SnBiBS<sub>4</sub> (P2<sub>1</sub>) was studied in ML-r²SCAN, where its electronic permittivity by r2SCAN equals 7.60.

CaLuCuFeO5 (P4mm) was studied in ML-HSE06, where its electronic permittivity equals 4.66.

Within ML-r²SCAN, Pd<sub>17</sub>Ti<sub>13</sub>Hf<sub>4</sub>Sr<sub>3</sub> (P-3) is found to have a shear modulus of 30.7 GPa.

PbMoO5 (C2/c) was studied in ML-r2SCAN+rVV10, where its energy of formation equals -1.54 eV per atom.